Learned estimates of DFT results for possibly hypothetical materials

Formula & Symmetry & Theory & Mean longitudinal polar phonon [meV] \\
\hline
monoclinic Ag2AuScF6 & C2/m, monoclinic & ML-r²SCAN & 37.5 \\
trigonal Ca3CO & P31m, trigonal & ML-r2SCAN+rVV10 and r2SCAN & 49.5 \\